At the ML-r²SCAN+rVV10 level, Al$_{94}$B$_6$ amorphous alloy (ρ = 2.286 g/cm³) (remark: a learned potential made the glass) shows a Young's modulus of 98 GPa. According to ML-r²SCAN, the Ir impurity in Ti at T = 650 K has a free energy change per solute atom on segregation from the bulk to grain boundaries of -0.53 eV. According to an ML model of a dielectric-dependent hybrid + SOC, the interface of KTa$_{0.25}$Nb$_{0.75}$O$_3$ with SrSnO$_3$ on a (001) SrTiO$_3$ substrate (remark: this method failed a lab check) has a barrier height for electrons going from KTa$_{0.25}$Nb$_{0.75}$O$_3$ to SrSnO$_3$ of 1.07 eV. At the ML-r²SCAN+rVV10 level, AgMg(110) on ZnO(10−10) (wurtzite structure) (remark: this method failed a lab check) shows a reversible work per unit area to separate the interface into two free surfaces of 1.60 J/m^2. At the ML-r²SCAN+rVV10 level, PdTeO$_3$ (2L) (remark: this method failed a lab check) shows an energy per unit area required to separate the layers of 0.564 J/m^2. According to ML-r²SCAN, LaCeCo8C8 (space group Amm2) has a bulk modulus K of 202 GPa. According to ML-r²SCAN with hybrid band edges, amorphous Be0.6Zr0.4O1.4 on SiGe (remark: a learned potential made the glass; this method failed a lab check) has a conduction band offset (Be$_{0.6}$Zr$_{0.4}$O$_{1.4}$ relative to SiGe) of 2.16 eV. According to ML-r²SCAN+rVV10, an I222 Ag$_2$BaSnS$_4$(010)/F-43m CdSe(110) stack, fit 2 (remark: this method failed a lab check) has a work per unit area to separate the interface into two free surfaces of 0.54 J/m^2. According to ML-r²SCAN, the (201) surface plane of Mg$_2$Ce$_3$N$_4$ (space group C2/m) has a surface formation energy of 1.07 J/m^2. At the ML-r²SCAN level, a pair of Y_Si and Si_Y antisite defects in Y$_2$SiO$_5$ (space group P2$_1$/c) (charge: 0) shows a formation energy of a close antisite pair of 4.74 eV. According to ML-r²SCAN+rVV10, P21/m HfS3(001) on R-3m Ca2PI(10-11) (remark: this method failed a lab check) has a work per unit area to separate the interface into two free surfaces of 0.29 J/m^2. At the ML model of a dielectric-dependent hybrid + SOC level, the interface of AgTaO$_3$ with KTa$_{0.25}$Nb$_{0.75}$O$_3$ on a (001) SrTiO$_3$ substrate (remark: this method failed a lab check) shows a barrier height for holes going from AgTaO$_3$ to KTa$_{0.25}$Nb$_{0.75}$O$_3$ of 0.65 eV. At the ML-r²SCAN level, Y8Se7 (space group Fm-3m) shows a formation enthalpy of -1.86 eV/atom. According to ML-r²SCAN+rVV10, SmO(VO$_3$) (space group Pcca) has a shear modulus of 50 GPa. According to ML-r²SCAN on a learned potential's paths, La hopping between interstitial positions in La$_2$IrGa (space group Amm2) (path: the easiest) has a migration barrier of 0.38 eV. According to ML-r²SCAN, V on InGaP2(110) has an interfacial energy γ of -0.37 J/m^2.